Machine-learning estimates, not calculations

rutile-structured RuO2(100)/In(101) interface | ML-estimated r²SCAN+rVV10 (remark: this method has passed no lab check, and failed one on pairs that react) | work of separation: 1.64 J/m²
Tm(10-10) [P6_3/mmc] grown on TaN(10-11) [P-62m] | ML-estimated r²SCAN+rVV10 | work of separation: 3.76 J/m²
TiSi(001) [Pnma] grown on TiGa3(101) [I4/mmm] | ML-estimated r²SCAN+rVV10 | work of separation: 2.83 J/m²
Ta2GaC(0001) [P6_3/mmc] grown on Cu2ZnSnS4(100) [I-4] | ML-estimated r²SCAN+rVV10 (remark: this method failed a lab check: work of separation) | work of separation: 3.07 J/m²
fluorite-structured CeO2(110)/Cu3Au(111) interface | ML-estimated r²SCAN+rVV10 (remark: this method failed a lab check: a work of adhesion's change between two substrates) | work of separation: 1.18 J/m²
P6222 TaGe2(10-11) on Cmc21 MoP2(010) | ML-estimated r²SCAN+rVV10 | work of separation: 1.97 J/m²
HfS2(0001) [P-3m1] grown on ZrO2(101) [P4_2/nmc] | ML-estimated r²SCAN+rVV10 | work of separation: 0.43 J/m²
BAs(110) [F-43m] grown on ZnCr2O4(110) [Fd-3m] | ML-estimated r²SCAN+rVV10 | work of separation: 1.96 J/m²
CaAg(001) [Cmcm] grown on Rb2PtS2(011) [Immm] | ML-estimated r²SCAN+rVV10 (remark: this method failed a lab check: work of separation) | work of separation: 0.58 J/m²
Fm-3m ScAs(100) on P63/mcm Zr5Al3C(10-10) | ML-estimated r²SCAN+rVV10 | work of separation: 2.02 J/m²
CoGa(110) [Pm-3m] grown on SiGe(110) [F-43m] | ML-estimated r²SCAN+rVV10 (remark: this method failed a lab check: work of separation) | work of separation: 2.48 J/m²
rhombohedral perovskite-structured LaAlO3(10−14)/Sn(100) interface | ML-estimated r²SCAN+rVV10 (remark: this method failed a lab check: a work of adhesion's change between two substrates) | work of separation: 0.74 J/m²
Ni3S2(10-11) [R32] grown on YSe(100) [Fm-3m] | ML-estimated r²SCAN+rVV10 | work of separation: 1.81 J/m²
Pm-3m FeCo(110) on I-42d CuAlTe2(110) | ML-estimated r²SCAN+rVV10 (remark: this method failed a lab check: work of separation) | work of separation: 1.87 J/m²
Sr3Sn2O7(100) [Cmcm] grown on NiCl2(0001) [R-3m] | ML-estimated r²SCAN+rVV10 | work of separation: 0.34 J/m²
YSi2(001) [I4_1/amd] grown on Sc5Ge3(10-10) [P6_3/mcm] | ML-estimated r²SCAN+rVV10 | work of separation: 2.58 J/m²